Estimated by a model fitted to DFT

ML-HSE06 predicts that Au at a site normally held by Si with one Pd atom in place of a host Si atom as its nearest neighbour in diamond cubic Si (Fd-3m) has a binding energy (attraction positive) for Au_Si(-1) + Pd_Si(-1) → Au_Si–Pd_Si(-2) of 1.37 eV.
estimated HSE06 predicts that Ba substituting for Si as a nearest neighbour of F substituting for O in α-quartz SiO2 has an energy gain upon Ba_Si(0) + F_O(+1) → Ba_Si–F_O(+1) of 2.62 eV.
ML-estimated HSE06 predicts that Ta occupying one Ga site paired with the F interstitial at nearest-neighbour distance in wurtzite GaN (P63mc) has a neutral binding energy of 3.3 eV.
ML-HSE06 gives substitutional Co on the Si sublattice next to P at a Si site in 4H-SiC a E_B (neutral) of 2.49 eV.